Machine-learning estimates for possibly hypothetical materials

* Lu(OH)2I [P2_1/m, monoclinic]: ML-r²SCAN+rVV10 high-frequency edge of the phonon DOS 3726 1/cm
* niobium oxide trifluoride (NbOF3) [Cmcm, orthorhombic]: ML-r²SCAN+rVV10 high-frequency edge of the phonon DOS 999 1/cm
* GaScSeO6 [P-31c, trigonal]: ML-r2SCAN high-frequency edge of the phonon DOS 778 1/cm
* SrBFrH4 [P2_13, cubic]: ML-r2SCAN high-frequency edge of the phonon DOS 2005 1/cm
* nickelic oxide (Ni2O3) [C2/c, monoclinic]: ML-r²SCAN+U high-frequency edge of the phonon DOS 677 1/cm
* ordered Ba0.5Ca0.5ZnCl4 [I-4, tetragonal]: ML-r2SCAN high-frequency edge of the phonon DOS 309 1/cm
* PaGaFe2Ni3O10 [P-1]: ML-r²SCAN+U high-frequency edge of the phonon DOS 722 1/cm
* BaAg8Hg8Pb3O16 [P2_1, monoclinic]: ML-r2SCAN high-frequency edge of the phonon DOS 649 1/cm